Machine-learning estimates for materials that may not exist.

ML-r2SCAN, from the Fermi surface run on Y₂ScAg₃ (space group P4/mmm) finished: ⟨ωp⟩ = 4.8 eV
ML-r²SCAN run on Mg₂Au₃Al₄Ga (space group P-4m2) finished: plasma frequency = 6.1 eV
ML-r²SCAN run on Y₃₀Si₁₉ (space group P-31m) finished: plasma frequency = 1.3 eV
ML-r²SCAN run on V₄TaC₅ (space group I4/m) finished: plasma frequency = 5.0 eV